Machine-learning estimates, not calculations

ML-predicted r²SCAN+rVV10 predicts that tantalum hemicarbide (10-10) on a V2GaC(0001) substrate has a work of separation of 6.1 J/m².
ML-predicted r²SCAN+rVV10 predicts that hexagonal cadmium sulfide (10-10) on a ruthenium diantimonide (101) substrate has a work of separation of 1 J/m².